Neural-network predictions:

With ML-HSE06, we obtain for Rb2PuF6 (Immm) a predicted band gap of 3.91 eV. Calculations on LuFeMoO6 (P-31c) with ML-HSE06 yield a predicted band gap of 2.92 eV. With ML-G0W0 with spin-orbit coupling, we obtain for Na6Zr2Ti7Zn3O24 (P4122) a predicted band gap of 5.00 eV. Calculations on Ag2BeSiSe4 (P21/c) with ML-GW (G₀W₀@r²SCAN) yield a predicted band gap of 2.70 eV.